| compound | method | remark | ΔVth [V] |
|---|---|---|---|
| a-SiO2/a-HfO2 interface with Al–Cs oxide interlayer (cation ratio 50:50, total cation dose 3.6×10¹⁴ cm⁻²) | ML-r2SCAN | a learned potential made the glass; this method failed a lab check; the HfO2 is largely crystalline | -1.06 |